Output of a DFT surrogate for possibly hypothetical materials:

1. Rb4HgAsSb (001) surface (P21/m): ML-r2SCAN ionization energy 2.17 eV
2. Y2(CN2)3 (10-10) surface (R-3c): ML-r2SCAN ionization energy 6.35 eV
3. Cu2ZnSiSeS3 (102) surface (Pc): ML-r2SCAN+rVV10 ionization energy 5.27 eV
4. B2S3 (110) surface (C2/m): ML-r2SCAN+D4 ionization energy 6.25 eV
5. CrSbS4 (40-1) surface (C2/m): ML-r2SCAN+rVV10 ionization energy 6.07 eV
6. BiWO4 (P2/c), (010) surface: ML-r2SCAN ionization energy 4.04 eV
7. Tl2SiCl6 (110) surface (Fm-3m): ML-r2SCAN ionization energy 7.30 eV
8. NaCeS2 (R-3m), (10-17) surface: ML-r2SCAN ionization energy 2.97 eV
9. ZrMo2O8 (10-10) surface (P-31c): ML-r2SCAN ionization energy 9.09 eV
10. Ba4Se3S (01-18) surface (R-3m): ML-r2SCAN+rVV10 ionization energy 4.46 eV
11. CoCu2CS4 (010) surface (Pmn21): ML-r2SCAN ionization energy 5.11 eV
12. Ag3NbS4 (010) surface (Pmn21): ML-r2SCAN+rVV10 ionization energy 6.00 eV
13. BeP2O6 (I-42d), (100) surface: ML-r2SCAN ionization energy 9.19 eV
14. Cu2TcF6 (2-1-11) surface (P-31m): ML-r2SCAN ionization energy 5.49 eV
15. CoAl2Se4 (001) surface (I-42m): ML-r2SCAN+rVV10 ionization energy 5.93 eV
16. AgNbO2F2 (Pc), (010) surface: ML-r2SCAN ionization energy 6.91 eV